Task: estimate the ML-HSE06 hybrid DFT result for the (102) surface of KNbSe3 [P21/c] (from the bulk band edges).
Answer: IP 5.1 eV

Q: What does ML-HSE06 hybrid DFT give for triclinic K12Cs4H3SeBr11 [P-1]?
A: The predicted band-gap energy is 4.0 eV.

Q: What does ML-r2SCAN meta-GGA give for a neutral N vacancy defect in rhombohedral Sc3BN [R-3c] (at the N-rich extreme)?
A: The ΔEf is 5.1 eV.

Q: What does ML-HSE06 hybrid DFT give for tetragonal Bi3Al10Y25Ba2 [I4/mcm]?
A: The predicted band-gap energy is 0.0 eV.